Predictions of a model fitted to DFT

compound & symmetry & method & remark & top optical phonon [cm-1] \\
\hline
Nb3GaBi8O21 & P-1 & ML-r²SCAN & without LO-TO splitting & 834 \\